Surrogate-model predictions

* NaBr(100) (Fm-3m) on Gd3BiO3(100) (C2/m): ML-r2SCAN+rVV10 work of separation per unit area 0.36 J m⁻²
* Pt3Te4(0001) (R-3m) on NaHoS2(0001) (R-3m): ML-r2SCAN+rVV10 (remark: this method failed a lab check: work of separation) work of separation per unit area 0.36 J m⁻²